# Values estimated by a neural network for known or invented materials (not calculations)

Calculations on zircon-type YVO₄ (110) contacted by fcc Cu (100) with ML-r2SCAN+rVV10 with HSE06 band edges (remark: this method failed a lab check) yield a Schottky barrier height for holes of 4.1 eV. Calculations on orthorhombic La₂TiO₅ (100) contacted by bcc Na (110) with ML-r2SCAN+rVV10 with HSE06 band edges (remark: this method failed a lab check) yield a Schottky barrier height for holes of 4.4 eV. With ML-r2SCAN+rVV10 with HSE06 band edges, we obtain for cubic HfPdSn (110) contacted by L12 HfIr₃ (110) (remark: this method failed a lab check) a Schottky barrier height for holes of 0.2 eV. Calculations on orthorhombic In₄Se₃ (010) contacted by bcc K (110) with ML-r2SCAN+rVV10 with HSE06 band edges (remark: this method failed a lab check) yield a Schottky barrier height for holes of 0.9 eV. With ML-r2SCAN+rVV10 with HSE06 band edges, we obtain for Imm2 Cu2GeTe3(121) on Pbca HfO2(011) (remark: this method failed a lab check) a Schottky barrier height for holes of 3.6 eV. Calculations on cubic ZnS (111)A contacted by trigonal Ta₂C (10-10) with ML-r2SCAN+rVV10 with HSE06 band edges (remark: this method failed a lab check) yield a Schottky barrier height for holes of 2.3 eV. Calculations on I4/mmm In(101) on Cmcm BaZnOS(110), fit 2 with ML-r2SCAN+rVV10 with HSE06 band edges (remark: this method failed a lab check) yield a Schottky barrier height for holes of 1.7 eV. Calculations on cubic NaCl (100) contacted by cubic VH₂ (111) with ML-r2SCAN+rVV10 with HSE06 band edges (remark: this method failed a lab check) yield a Schottky barrier height for holes of 3.8 eV. Calculations on Cmcm YSi(001) on Pca21 PtGeSe(010) with ML-r2SCAN+rVV10 with HSE06 band edges (remark: this method failed a lab check) yield a Schottky barrier height for holes of 0.7 eV. Calculations on orthorhombic antiperovskite Sr₃SiO (100) contacted by trigonal SiTe₂ (0001) with ML-r2SCAN+rVV10 with HSE06 band edges (remark: this method failed a lab check) yield a Schottky barrier height for holes of -0.1 eV. Calculations on Pm-3m ZrRh3(100) on Pm-3m BaTiO3(100) with ML-r2SCAN+rVV10 with HSE06 band edges (remark: this method failed a lab check) yield a Schottky barrier height for holes of 3.0 eV. With ML-r2SCAN+rVV10 with HSE06 band edges, we obtain for Fm-3m Au(111) on P-62m SrP(10-10) (remark: this method failed a lab check) a Schottky barrier height for holes of 0.5 eV. Calculations on Cmcm TiSi2(010) on R-3 ZnPdF6(01-12) with ML-r2SCAN+rVV10 with HSE06 band edges (remark: this method failed a lab check) yield a Schottky barrier height for holes of 3.1 eV. Calculations on cubic CaO (100) contacted by tetragonal CuAu (001) with ML-r2SCAN+rVV10 with HSE06 band edges (remark: this method failed a lab check) yield a Schottky barrier height for holes of 3.5 eV. Calculations on orthorhombic Sb₂S₃ (100) contacted by β-Mo₂N (101) with ML-r2SCAN+rVV10 with HSE06 band edges (remark: this method failed a lab check) yield a Schottky barrier height for holes of 1.0 eV. Calculations on chalcopyrite CuBS₂ (110) contacted by α-Ga (111) with ML-r2SCAN+rVV10 with HSE06 band edges (remark: this method failed a lab check) yield a Schottky barrier height for holes of 1.5 eV. Calculations on cubic RuS₂ (100) contacted by tetragonal Ti₅Si₄ (001) with ML-r2SCAN+rVV10 with HSE06 band edges (remark: this method failed a lab check) yield a Schottky barrier height for holes of 1.6 eV. With ML-r2SCAN+rVV10 with HSE06 band edges, we obtain for tetragonal Cu₂ZnSiTe₄ (001) contacted by orthorhombic perovskite SrRuO₃ (010) (remark: this method failed a lab check) a Schottky barrier height for holes of 0.6 eV. Calculations on cubic GaAs (110) contacted by fcc Pd (111) with ML-r2SCAN+rVV10 with HSE06 band edges (remark: this method failed a lab check) yield a Schottky barrier height for holes of 0.7 eV. Calculations on defect chalcopyrite ZnAl₂Te₄ (100) contacted by L10 NbIr (100) with ML-r2SCAN+rVV10 with HSE06 band edges (remark: this method failed a lab check) yield a Schottky barrier height for holes of 0.7 eV. With ML-r2SCAN+rVV10 with HSE06 band edges, we obtain for P6/mmm YCo5(0001) on R-3c InF3(01-12), fit 2 (remark: this method failed a lab check) a Schottky barrier height for holes of 6.2 eV. With ML-r2SCAN+rVV10 with HSE06 band edges, we obtain for P-6m2 MoP(10-11) on P63mc GaN(10-10) (remark: this method failed a lab check) a Schottky barrier height for holes of 2.2 eV. With ML-r2SCAN+rVV10 with HSE06 band edges, we obtain for Fm-3m Co2MnSn(100) on Pmn21 Ag3PSe4(010) (remark: this method failed a lab check) a Schottky barrier height for holes of 0.6 eV. Calculations on PbFCl-type NdOCl (001) contacted by cubic HfW₂ (110) with ML-r2SCAN+rVV10 with HSE06 band edges (remark: this method failed a lab check; 4f levels left out) yield a Schottky barrier height for holes of 4.4 eV.